Machine-learning estimates, not calculations

Calculations on the Naᵢ–La_Hf complex in baddeleyite-type hafnium(IV) oxide with ML-estimated HSE06 yield an Eb (EF at midgap, energy cost of separating the pair) of 0.37 eV.